A fitted model's guesses for real and hypothetical materials (not calculations):

ML-r2SCAN+U predicts that RbMn3AlO8 in Cm (at 300 K) has a lattice thermal conductivity without isotope scattering of 13.6 W/m-K. ML-r2SCAN+rVV10 gives SrHCl in P4/nmm (at 300 K) a lattice thermal conductivity without isotope scattering of 4.7 W/m-K. ML-r²SCAN predicts that LaGaIrO6 in P-31c (300 K) has a lattice thermal conductivity without isotope scattering of 4.1 W/m-K. ML-r²SCAN predicts that RaPbSeO6 in P312 has an isotopically pure average lattice thermal conductivity at 300 K (r2SCAN, BTE) of 3.6 W/m-K. ML-r²SCAN gives Cu2CdGeSe2S2 in Cmc2_1 (300 K) a lattice thermal conductivity without isotope scattering of 3.7 W/m-K. ML-r²SCAN predicts that K3P5O14 in P31m (300 K) has a lattice thermal conductivity without isotope scattering of 1.03 W/m-K. ML-r2SCAN+rVV10 gives CsRbPt in P63/mmc (at 300 K) a lattice thermal conductivity without isotope scattering of 0.75 W/m-K. ML-r²SCAN gives Ta2As4O11 in P-1 (300 K) a lattice thermal conductivity without isotope scattering of 1.76 W/m-K. ML-r2SCAN+U predicts that ZnCoTi2O6 in R3 (at 300 K) has a lattice thermal conductivity without isotope scattering of 6.2 W/m-K. ML-r²SCAN gives orthorhombic copper zinc silicon sulfide (300 K) a lattice thermal conductivity without isotope scattering of 7.2 W/m-K. ML-r2SCAN+rVV10 gives ZnInGaTeSe3 in P1 (300 K) a lattice thermal conductivity without isotope scattering of 5.7 W/m-K. ML-r2SCAN+rVV10 predicts that Al2Se5 in C2/m has an isotopically pure average lattice thermal conductivity at 300 K (r2SCAN, BTE) of 4.2 W/m-K. ML-r²SCAN gives HgIn2Te4 in I-4 an isotopically pure average lattice thermal conductivity at 300 K (r2SCAN, BTE) of 1.50 W/m-K. ML-r²SCAN predicts that Fr2Cd2GaAlTe6 in C2 has an isotopically pure average lattice thermal conductivity at 300 K (r2SCAN, BTE) of 0.33 W/m-K. ML-r²SCAN predicts that KNaSO4 in P-3m1 (300 K) has a lattice thermal conductivity without isotope scattering of 1.20 W/m-K. ML-r2SCAN+U gives Pb2MgFeO6 in R3 (300 K) a lattice thermal conductivity without isotope scattering of 4.7 W/m-K.